Values estimated by a neural network for known or invented materials (not simulated directly).

Formula  Theory  Remark  Result
zinc indium zirconium oxide glass (Zn$_{0.53}$In$_{0.29}$Zr$_{0.18}$O$_{1.325}$)  ML-r²SCAN+rVV10  a learned potential made the glass  formation energy per atom -2.08 eV atom⁻¹
crystalline Hf$_{3}$W/a-HfSiO$_{4}$ stack  ML-DFT-r2SCAN  a learned potential made the glass; this method failed a lab check  effective work function (EWF) 3.93 eV